Surrogate-model predictions

Task: estimate the estimated r²SCAN+rVV10 result for monoclinic Pt3Si(110) grown on tetragonal MnPd(001).
Answer: work of separation 3.95 J/m2

Task: estimate the estimated r²SCAN+rVV10 result for perovskite Ti3AlC(111) grown on trigonal PtSe2(0001).
Answer: work of separation 2.12 J/m2